# Surrogate-model predictions

## Ba3SiO5 in I4/mcm
ML-DFT (r2SCAN) results
high-frequency dielectric constant ε_∞ (r2SCAN): 3.55

## cubic bismuth vanadate (BiVO₄) in #215, (100) surface plane, from the bulk band edges
ML-hybrid DFT (HSE06) results
ionization potential (IP): 8.54 eV